| Formula | Symmetry | Functional | Result |
|---|---|---|---|
| Co4Si3 | P21/m | ML-r2SCAN meta-GGA | interband part of Im ε(ω) at a photon energy of 1.5 eV 23.4 |
| FrMgGaF₆ | Imma | ML-r²SCAN + SOC | valence-band spin-splitting coefficient α 0.0000 eV Å |